Estimates, from a fitted model

For each compound: ML-estimated direct bandgap [eV]; ML-estimated highest phonon frequency [cm⁻¹]; ML-estimated band-gap energy [electron volts]; ML-estimated mean atomic volume [Å³ per atom]; ML-estimated formation enthalpy [eV/atom]
Sn2SeBr2 is 1.81 180 1.8 30.0 -0.66
H0.08Na0.92C2N3 is 4.86 2586 4.3 12.37 -0.07
SiSn6Te10 (P3221) is 0.66 306 0.44 32.6 -0.25
Al1.96Fe0.04O3 is 4.78 817 5.2 8.83 -3.4
Al6BCaO14Sb is 6.22 1100 5.7 9.90 -3.1
K3Sb2I9 is 1.92 174 2.0 43.7 -0.9
Cs2Se is 3.10 102 3.3 44.1 -1.3
EuAl2Se4 is 2.55 390 2.8 26.2 -1.5
EuS3 is 1.40 443 1.5 21.8 -1.4
Na4TiC6S13 is 2.30 1140 2.1 21.6 -0.46
Pb0.18Sr0.82Ti0.995Mn0.005O3 is 3.53 717 3.1 12.04 -3.3
ordered AgTe0.5Se1.5 is 1.44 220 1.2 25.1 -0.10
GeSe0.95S0.05 is 1.21 260 1.2 22.9 -0.28
Na3S3SbTe is 2.22 340 2.1 26.0 -0.9
Br3H4LaO11 is 5.57 1730 5.0 13.47 -0.78
NbO6SbSr2 is 3.23 812 2.9 14.57 -2.8